Machine-learning estimates, not calculations

{"compound": "thorium (100) (Fm3̄m) with a V₃B₄ (112) (Immm) overlayer", "method": "ML-r2SCAN+rVV10", "work of separation (WoS) [J/m^2]": 3.2}
{"compound": "calcium bromide (010) (Pnnm) with a lanthanum (111) (Fm3̄m) overlayer", "method": "ML-r2SCAN+rVV10", "remark": "this method failed a lab check: work of separation", "work of separation (WoS) [J/m^2]": 0.5}
{"compound": "Pnma LaInO3(100) on P-4m2 AlGaAs2(112) [zincblende (110)]", "method": "ML-r2SCAN+rVV10", "work of separation (WoS) [J/m^2]": 1.6}
{"compound": "silica (001) (I4̄2d) with a rhodium (100) (Fm3̄m) overlayer", "method": "ML-r2SCAN+rVV10", "remark": "this method failed a lab check: work of separation", "work of separation (WoS) [J/m^2]": 2}
{"compound": "Zr-terminated aluminium diboride-structured zirconium diboride (0001) with a lanthanum (001) overlayer", "method": "ML-r2SCAN+rVV10", "remark": "this method has passed no lab check, and failed one on pairs that react", "interfacial cleavage energy [J/m^2]": 2.5}
{"compound": "Ibam Ba2ZnAs2(010) on R-3m SrZrN2(10-14)", "method": "ML-r2SCAN+rVV10", "work of separation (WoS) [J/m^2]": 0.8}
{"compound": "zinc sulfide (110) (F4̄3m) with a potassium (110) (Im3̄m) overlayer", "method": "ML-r2SCAN+rVV10", "remark": "this method failed a lab check: work of separation", "work of separation (WoS) [J/m^2]": 0.5}
{"compound": "Ti₃InN (111) (Pm3̄m) with an AuSn (0001) (P6₃/mmc) overlayer", "method": "ML-r2SCAN+rVV10", "work of separation (WoS) [J/m^2]": 2.6}
{"compound": "rock salt-structured hafnium carbide (001) with a lead (111) overlayer", "method": "ML-r2SCAN+rVV10", "remark": "this method has passed no lab check, and failed one on pairs that react", "interfacial cleavage energy [J/m^2]": 1.4}
{"compound": "barium hydride bromide (001) (P4/nmm) with an yttrium dihydride (111) (Fm3̄m) overlayer", "method": "ML-r2SCAN+rVV10", "remark": "this method failed a lab check: work of separation", "work of separation (WoS) [J/m^2]": 0.3}
{"compound": "TaRu (110) (P4/mmm) with a tin (110) (I4₁/amd) overlayer", "method": "ML-r2SCAN+rVV10", "work of separation (WoS) [J/m^2]": 2.9}
{"compound": "Pb(001) on SrMoO4(001) (scheelite structure)", "method": "ML-r2SCAN+rVV10", "remark": "this method failed a lab check: a work of adhesion's change between two substrates", "interfacial cleavage energy [J/m^2]": 0.3}
{"compound": "Fm-3m Al(100) on Imma SiB3(110)", "method": "ML-r2SCAN+rVV10", "remark": "this method failed a lab check: work of separation", "work of separation (WoS) [J/m^2]": 2.3}
{"compound": "Pm-3m BaNbO3(100) on P6/mmm ThNi2(10-11)", "method": "ML-r2SCAN+rVV10", "work of separation (WoS) [J/m^2]": 2}
{"compound": "copper scandium oxide (101̄0) (P6₃/mmc) with a niobium (110) (Im3̄m) overlayer", "method": "ML-r2SCAN+rVV10", "remark": "this method failed a lab check: work of separation", "work of separation (WoS) [J/m^2]": 2.4}
{"compound": "indium bismuthide (102) (P4/nmm) with an indium (101) (I4/mmm) overlayer", "method": "ML-r2SCAN+rVV10", "work of separation (WoS) [J/m^2]": 0.7}